Estimates, from a fitted model

compound | ML-estimated band gap [eV]
Ga4Ge3 | 0.70
In3AgSn3Se11 | 1.23
La2Ge4CN6 | 2.67
BaH2La2O5 | 4.98
KRbTb2Se4 | 2.89
Al2Ag2Bi2Se3Br8 | 1.89
Rb2Cd(CO3)2 | 4.89
Cd0.54Zn0.5S0.46Se0.5 | 2.39
Ni0.95Mn0.05S | 0.53
SrMnSnTe4 | 0.68
NaB(SeO4)2 | 4.87
Gd2CoCrO6 | 1.38